Estimated by a model fitted to DFT

According to ML-r²SCAN+rVV10, Ba3As2O8(01-15) grown on SrMg2Bi2(10-11) has an interface separation energy of 0.75 J/m2.
At the ML-r²SCAN+rVV10 level, Ca2AsI(0001) grown on CaCd2As2(0001) shows an interface separation energy of 0.24 J/m2.
According to ML-r²SCAN+rVV10, FeNi3(110) grown on Ir(111) has an interface separation energy of 4.61 J/m2.
At the ML-r²SCAN+rVV10 level, Dy(0001) grown on HfMo2(110) shows an interface separation energy of 3.58 J/m2.